Properties predicted by machine learning for materials that may not exist:

Compound  Functional  Remark  Φ<sub>Bn</sub> [eV]
Pd<sub>2</sub>B contact to Si(111)  ML-r2SCAN with HSE06 band edges  this method failed a lab check  0.6
YPd<sub>3</sub> contact to β-Ga<sub>2</sub>O<sub>3</sub>(100)  ML-r2SCAN with HSE06 band edges  this method failed a lab check  0.3
CoIn<sub>3</sub> contact to Si(110)  ML-r2SCAN with HSE06 band edges  this method failed a lab check  0.6
IrSi on β-Ga2O3(-201)  ML-r2SCAN with HSE06 band edges  this method failed a lab check  0.1
AuSn contact to Si(001)  ML-r2SCAN with HSE06 band edges  this method failed a lab check  0.6
ReB2 on ZnO(000-1)  ML-r2SCAN with HSE06 band edges  this method failed a lab check  0.1
TiRu contact to Ge(110)  ML-r2SCAN with HSE06 band edges  this method failed a lab check  0.5
MgRh contact to InAlAs<sub>2</sub>(110)  ML-r2SCAN with HSE06 band edges  this method failed a lab check  0.6
PdSb<sub>2</sub> contact to GaN(000-1)  ML-r2SCAN with HSE06 band edges  this method failed a lab check  1.7
Cu<sub>2</sub>Sb contact to 4H-SiC(0001)  ML-r2SCAN with HSE06 band edges  this method failed a lab check  1.3
Nb3Se4 on O-terminated diamond(110)  ML-r2SCAN with HSE06 band edges  this method failed a lab check  3.2
Au3In on c-BN(001)  ML-r2SCAN with HSE06 band edges  this method failed a lab check  3.3